tetragonal Pt₄Ag₅CsSe₁₁ (space group P4/mmm, #123) / ML-DFT (r2SCAN) / formation energy from the elements: -0.36 eV atom⁻¹
amorphous Ti56As17P6Se21 / ML-r2SCAN with HSE06's shift (remark: a learned potential made the glass; this method failed a lab check) / estimated Tauc band gap: 2.71 eV
orthorhombic Si₂N₂O(110) deposited on rhombohedral Bi₂Te₂S(0001) / ML-r2SCAN+rVV10 with HSE06 band edges / valence band offset of Si₂N₂O with respect to Bi₂Te₂S: -1.28 eV
film of PdSn₄ on SiGe(110) / ML-r2SCAN with HSE06 band edges (remark: this method failed a lab check) / n-type barrier height: 0.84 eV
monoclinic RuCrBa₂O₆ (space group P2₁/m, #11) / ML-DFT (r2SCAN) (remark: without LO-TO splitting) / top zone-centre optical mode: 745 cm^-1
tetragonal AlCu₂BSe₄ (space group I4̄, #82), Co-on-Cu substitution / ML-r2SCAN with HSE06 band edges (remark: further charges may be stable) / (+/0) defect level above the top of the valence band: 0.89 eV
tetragonal MgLi₅N₄ (space group P4/m, #83) / ML-hybrid DFT (HSE06) / estimated band gap Eg: 0.10 eV
Mn3HCl4F3 (space group P-1) / ML-hybrid DFT (HSE06) / electronic contribution to the dielectric constant: 2.77
Ca3Bi2O5Cl2 (space group I4/mmm) / ML-DFT (r2SCAN) / formation energy from the elements: -2.38 eV atom⁻¹
In(101) on Ti-ended TiB2(0001) (aluminium diboride structure) / ML-r2SCAN+rVV10 (remark: this method failed a lab check) / reversible work per unit area to separate the interface into two free surfaces: 3.25 J/m2
monoclinic Pt₅HfMg₄ (space group C2, #5) / ML-r2SCAN, quasi-harmonic to first order / average linear CTE at 300 K (r2SCAN): 11.8 ×10⁻⁶ K⁻¹
CuPtTe3 (space group R-3m), (0001) surface / ML-DFT (r2SCAN) / *OH adsorption energy ΔE from r2SCAN: 1.11 eV
Pt3Sn(111) on B-ended ZrB2(0001) (aluminium diboride structure) / ML-r2SCAN+rVV10 (remark: this method failed a lab check) / reversible work per unit area to separate the interface into two free surfaces: 3.70 J/m2
LaSc0.75In0.25O3/SrZrO3 on K0.5Na0.5NbO3(001) / an ML model of a dielectric-dependent hybrid with spin–orbit coupling (remark: this method failed a lab check) / conduction band offset of SrZrO₃ with respect to LaSc₀.₇₅In₀.₂₅O₃: -1.14 eV
Si₃₃As₂₁S₄₆ glass (at.%) / ML-r2SCAN with HSE06's shift (remark: a learned potential made the glass; this method failed a lab check) / estimated Tauc band gap: 2.32 eV
InP/In0.3125Al0.1875Ga0.5As on InP(001) / ML-HSE06 with spin–orbit coupling (remark: this method failed a lab check) / conduction band offset of In₀.₃₁₂₅Al₀.₁₈₇₅Ga₀.₅As with respect to InP: -0.04 eV
hexagonal Nb₆O₁₉Se₂ (space group P6₃/m, #176), O vacancy defect, in the growth that favours it most / ML-r2SCAN+rVV10 with HSE06 band edges (remark: further charges may be stable) / energy of defect formation with the Fermi level at the gap centre: 0.73 eV
face-centered cubic Rh, dilute limit of Sn doping / ML-DFT (r2SCAN) / solution enthalpy referenced to the pure solute element: -0.70 eV
monoclinic BiTa₁₄BSe₃₅O₃ (space group C2/c, #15) / ML-DFT (r2SCAN) / direction-averaged coefficient of linear thermal expansion (CLTE) at 300 K: 11.8 ×10⁻⁶ K⁻¹
Ga₁₃Ge₆₂Se₂₅ glass (at.%) / ML-r2SCAN with HSE06's shift (remark: a learned potential made the glass; this method failed a lab check) / estimated Tauc band gap: 0.62 eV
Ni₆₄Cu₁₈B₁₈ glass (at.%) / ML-DFT (r2SCAN) (remark: a learned potential made the glass) / formation energy: -0.02 eV atom⁻¹
trigonal ThPbO₄ (space group P3̄m1, #164) / ML-DFT (r2SCAN) / shear modulus of elasticity: 59 GPa
triclinic Ta₃Mg₂Gd₃O₁₄ (space group P1̄, #2) / ML-hybrid DFT (HSE06) / electronic contribution to the dielectric constant: 4.10
triclinic C₇H₁₀N₂O₂ (space group P1̄, #2) / ML-DFT (r2SCAN) / estimated band gap Eg: 3.45 eV
monoclinic Hf₁₁YN₁₆(302̄) surface (space group Pm, #6) / ML-DFT (r2SCAN) / surface energy: 1.56 J/m2
InₓGa₁₋ₓAs (x = 0.3125)/AlAs₁₋ₓSbₓ (x = 0.125) heterojunction, strained to InP (001) / ML-HSE06 with spin–orbit coupling (remark: this method failed a lab check) / valence band offset of In₀.₃₁₂₅Ga₀.₆₈₇₅As with respect to AlAs₀.₈₇₅Sb₀.₁₂₅: 0.32 eV
orthorhombic Fe₂FrCl₇ (space group Aea2, #41) / ML-r2SCAN+U / estimated band gap Eg: 2.50 eV
tetragonal W₄Ta₅(101) surface (space group I4/mmm, #139) / an ML model of the study of adsorption in HSE06+D4 (starting from r2SCAN's structures) / oxygen adsorption energy E_ads at the HSE06-D4 level: -2.65 eV
a-SiO₂/a-HfO₂ (oxide layer: 75% Pb + 25% Cs) / ML-DFT (r2SCAN) (remark: a learned potential made the glass; this method failed a lab check; the HfO2 is largely crystalline) / Vt shift: -1.329 V
ZnSiN2 (space group Pna21), Li on Zn's site / ML-DD-RSH-CAM (remark: further charges may be stable) / (0/-) defect level above the top of the valence band: 1.15 eV
fcc Al, dilute limit of Mg doping / ML-DFT (r2SCAN) / solution enthalpy referenced to the pure solute element: 0.29 eV
amorphous Ge56Ga13Zr25Se6 / ML-r2SCAN+rVV10 (remark: a learned potential made the glass) / formation energy: -0.27 eV atom⁻¹